These calculated values have been blurred a little, so none is exact.

Note on a S–S defect pair (SC–SC) in 4H-SiC (P6_3mc) (remark: S_C–S_C(+4) may not be converged): E_bind (energy cost of separating the pair) for S_C•• + S_C•• ⇌ (S_C–S_C)•••• with approximate DFT-HSE06 is -2.1 eV.
Estimated E_bind (energy cost of separating the pair) for Fermi level at the host's own trapped hole's level for P on Ge's site next to Si on Ge's site in α-quartz GeO2 (P3121) (approximate DFT-HSE06): about -0.5 eV.
Estimated E_bind (energy cost of separating the pair) for N_O′ + v_La′′′ ⇌ (N_O–v_La)′′′′ for N on O's site next to a vacancy of La in hexagonal La2O3 (P-3m1) (approximate DFT-HSE06): -0.59 eV.
The approximate DFT-HSE06 value of the E_bind (energy cost of separating the pair) for E_F at the VBM for a Be–vacancy defect pair (BeB–VB) in cubic BAs is 0.48 eV.
For a Zr–O defect pair (Zr_Si–O_i) in α-quartz SiO2 (P3_221), approximate DFT-r2SCAN gives the E_bind (energy cost of separating the pair) for Zr_Si× + O_i× ⇌ (Zr_Si–O_i)× as 0.03 eV.
The approximate DFT-HSE06 E_bind (energy cost of separating the pair) for C_O× + La_Zr′ ⇌ (C_O–La_Zr)′ for a C–La defect pair (CO–LaZr) in ordered Hf0.5Zr0.5O2 (Pc, atomically ordered alloy) is 0.3 eV.
The E_bind (energy cost of separating the pair) for N_O••••• + Sr_Hf× ⇌ (N_O–Sr_Hf)••••• obtained with approximate DFT-r2SCAN for a N–Sr defect pair (NO–SrHf) in o-HfO2 (Pca2_1) (remark: the host may rearrange around N_O–Sr_Hf(+5); N_O–Sr_Hf(+5) may not be converged; the host may rearrange around N_O(+5); N_O(+5) may not be converged) is 1.5 eV.
With approximate DFT-r2SCAN, the E_bind (energy cost of separating the pair) for Cl_C•• + H_i′ ⇌ (Cl_C–H_i)• for Cl on C's site next to interstitial H in 4H-SiC (P63mc) is 1.97 eV.
The approximate PBE0 functional places the E_bind (energy cost of separating the pair) for Al_Sn• + In_Sn• ⇌ (Al_Sn–In_Sn)•• for an Al–In defect pair (AlSn–InSn) in rutile SnO2 (remark: Al_Sn–In_Sn(+2) can rearrange into a lower defect; the host may rearrange around Al_Sn–In_Sn(+2)) at about 1.00 eV.
For an Al–C defect pair (AlZr–CO) in ordered Hf0.5Zr0.5O2 (Pc, atomically ordered alloy) (remark: the host may rearrange around Al_Zr–C_O(+5); Al_Zr–C_O(+5) may not be converged; the host may rearrange around C_O(+6); C_O(+6) may not be converged), the approximate DFT-HSE06 E_bind (energy cost of separating the pair) for Al_Zr′ + C_O•••••• ⇌ (Al_Zr–C_O)••••• is about 2.31 eV.
In the case of an Al–C defect pair (Al_Si–C_i) in diamond cubic Si (Fd-3m) (remark: Al_Si–C_i can rearrange into a lower defect), the E_bind (energy cost of separating the pair) for E_F at the CBM from approximate DFT-HSE06 is 0.17 eV.
Approximate DFT-HSE06 puts the E_bind (energy cost of separating the pair) for E_F at the CBM for Be on In's site next to Sn on In's site in zinc-blende InP (F-43m) at 0.47 eV.
The E_bind (energy cost of separating the pair) for Al_Ga× + Ga_i••• ⇌ (Al_Ga–Ga_i)••• for an Al–Ga defect pair (Al_Ga–Ga_i) in α-GaN (remark: Al_Ga–Ga_i(+3) has rearranged away from the named sites), according to approximate DFT-HSE06, is 0.4 eV.
What does approximate DFT-HSE06 give for the E_bind (energy cost of separating the pair) for E_F at midgap of a Si–vacancy defect pair (SiAs–VAs) in cubic GaAs (remark: v_As can rearrange into a lower defect)? about 0.45 eV.
The E_bind (energy cost of separating the pair) for As_N× + v_Ga× ⇌ (As_N–v_Ga)× for As on N's site next to a vacancy of Ga in wurtzite GaN (P63mc) (remark: As_N–v_Ga(0) can rearrange into a lower defect; As_N–v_Ga can rearrange into a lower defect), according to approximate DFT-HSE06, is about 4.05 eV.
Our approximate DFT-r2SCAN estimate of the E_bind (energy cost of separating the pair) for N_O′ + Ta_Hf• ⇌ (N_O–Ta_Hf)× for N on O's site next to Ta on Hf's site in monoclinic HfO2 (P21/c) is about 0.63 eV.
When Mg on Hf's site next to a vacancy of O in HfO2 (Pca21) is treated with approximate DFT-HSE06, the E_bind (energy cost of separating the pair) for Mg_Hf′′ + v_O• ⇌ (Mg_Hf–v_O)′ is 0.4 eV.
Estimated E_bind (energy cost of separating the pair) for v_Ca′′ + H_i• ⇌ (v_Ca–H_i)′ for a vacancy–H defect pair (v_Ca–H_i) in Ca1 F2 (Fm-3m) (approximate DFT-r2SCAN): 1.96 eV.
